Predictions of a model fitted to DFT for possibly hypothetical materials (not calculations)

Calculations on the neutral point defect V_S in As1 K2 S3 [C2/m] (S-rich) with ML-r2SCAN yield an E_form of 0.68 eV. Calculations on the neutral point defect V_In in Bi1 In1 Li1 Na3 O6 [P-1] (In-rich) with ML-r2SCAN yield an E_form of 8.46 eV. Calculations on the neutral point defect V_Te in Bi2 Sn2 Te5 [P-3m1] (Te-rich) with ML-r²SCAN+rVV10 yield an E_form of 1.76 eV. With ML-r2SCAN, we obtain for the neutral point defect Vac_P in vanadium tetraphosphide [C2/c] (P-rich) an E_form of 2.06 eV. With ML-r2SCAN, we obtain for the neutral point defect V_N in Mn2 N9 Ti5 [C2/m] (N-rich) an E_form of 0.28 eV. With ML-HSE06, we obtain for a neutral O vacancy in Ag2Zn(CO3)2 [R-3] (O-rich) an E_form of 3.57 eV. With ML-r2SCAN, we obtain for the neutral point defect V_Si in Hg4 O4 Si1 [P4₂/mmc] (Si-rich) an E_form of 11.32 eV. Calculations on the neutral point defect V_Co in Co1 Ni6 Sb1 [P4/mmm] (Co-rich) with ML-r2SCAN yield an E_form of 1.13 eV. Calculations on the neutral point defect V_O in B5 Co1 O10 Sm1 [P2₁/c] (O-rich) with ML-r²SCAN+U yield an E_form of 6.33 eV. Calculations on the neutral point defect V_C in As1 C3 Sb5 [P-3] (C-rich) with ML-r2SCAN yield an E_form of 3.20 eV. With ML-r²SCAN+rVV10, we obtain for the neutral point defect V_Zn in Ag5 Sr2 Zn5 [Cmmm] (Zn-rich) an E_form of 0.82 eV. Calculations on a neutral Ca vacancy in CaTi7O12 [Im-3] (Ca-rich) with ML-r²SCAN+U yield an E_form of 3.35 eV. Calculations on a neutral Ge vacancy in Zn2GeO4 [Pnma] (Ge-rich) with ML-r2SCAN yield an E_form of 10.04 eV. With ML-r2SCAN, we obtain for the neutral point defect V_Cr in C2 Cr3 Os1 [P-6m2] (Cr-rich) an E_form of 2.62 eV. With ML-r2SCAN, we obtain for the neutral point defect V_Sb in Cu1 Rb2 Sb4 Ta1 [Fddd] (Sb-rich) an E_form of 1.75 eV. With ML-r2SCAN, we obtain for the neutral point defect V_Ag in Ag4 Ba1 Cd1 [P-6m2] (Ag-rich) an E_form of 0.51 eV. Calculations on the neutral point defect V_O in Mg1 Ni4 O6 [Cmcm] (O-rich) with ML-r2SCAN yield an E_form of 2.34 eV. Calculations on the neutral point defect V_O in Ba2 Cu1 O2 Re1 [R-3m] (O-rich) with ML-r2SCAN yield an E_form of 5.68 eV. With ML-r2SCAN, we obtain for the neutral point defect V_Hf in Hf3 O8 Si1 [P-43m] (Hf-rich) an E_form of 16.33 eV. With ML-r2SCAN, we obtain for the neutral point defect V_O in strontium manganite [R-3] (O-rich) an E_form of 3.39 eV. Calculations on the neutral point defect V_Hg in Ac1 Hg1 Tl1 [P6₃mc] (Hg-rich) with ML-r2SCAN yield an E_form of 1.06 eV. Calculations on the neutral point defect V_Te in Bi6 O8 Te1 [R-3] (Te-rich) with ML-r2SCAN yield an E_form of 2.19 eV. With ML-r2SCAN, we obtain for the neutral point defect V_O in Ca1 La2 O4 [Pbcn] (O-rich) an E_form of 6.65 eV. Calculations on the neutral point defect V_N in C₁₂H₁₀N₂ [Pc] (N-rich) with ML-r2SCAN yield an E_form of 2.43 eV.